Formula & Symmetry & Case & Method & Remark & Result \\
\hline
amorphous Na42Si36Mg22 oxynitride with 35% N & - & - & ML-r2SCAN with HSE06's shift & a learned potential made the glass; this method failed a lab check & predicted band gap energy by the Tauc method 4.06 eV \\
Pb3Ta deposited on amorphous ZrO2 & - & - & ML-r2SCAN & a learned potential made the glass & work per unit area to separate the interface without relaxation 0.37 J m⁻² \\
PdGa on AlN(0001) & - & - & ML-r2SCAN with HSE06 band edges & this method failed a lab check & n-type barrier height 2.68 eV \\
Ba14Zn29Ga4Ag7Au22 (0001) & P3, trigonal & - & ML-r2SCAN & - & work function φ 2.58 eV \\
amorphous In80Ti20 oxide & - & - & ML-r2SCAN & a learned potential made the glass & static dielectric constant 18.6 \\
Sc(NH3)2Br3 & P-1, triclinic & - & ML-r2SCAN+rVV10 & - & valence-band hole effective mass 2.71 m_e \\
Ag2Al2Te3S & C2, monoclinic & missing Te atom (V_{Te}) & ML-DD-RSH-CAM & further charges may be stable & ε(0/−) − Ev 1.56 eV \\
amorphous Co36Fe21B43 & - & - & ML-r2SCAN & a learned potential made the glass; the modulus is about 15% above a fully relaxed glass's & E-modulus 228 GPa \\
Na4Zr2Si7Sn2O24 & R-3m, rhombohedral & - & ML-r2SCAN+rVV10 & - & K0 111 GPa \\
PdZrO3 (palladium zirconium oxide) & C2, monoclinic & - & ML-r2SCAN & - & ΔHf -2.35 eV per atom \\
BAl3N4 & P6_3mc, hexagonal & - & ML-r2SCAN, over all directions & - & me* 0.43 m_e \\
C4O8S8Cl4 & P2_1/c, monoclinic & - & ML-r2SCAN+rVV10 & - & K0 11.3 GPa \\